According to ML-r²SCAN, La6Ga12NiPt2Rh9 [P-4m2] has an Im(ε) at 633 nm of 16.8.